A fitted model's guesses for real and hypothetical materials (not simulated directly):

[ML-DFT (r2SCAN)] CoTc₂O₆ (space group P3̄1m), (101̄0) facet: work function = 5.5 eV
[ML-DFT (r2SCAN)] Al3B5 (space group R-3m), (0001) surface: work function = 4.5 eV
[ML-DFT (r2SCAN)] Ti₁₂Mo₂Pt₃N₃ (space group Pm3̄m), (111) facet: work function = 4.3 eV
[ML-DFT (r2SCAN)] Zr₄FeAl (space group P4/mcc), (110) facet: work function = 3.5 eV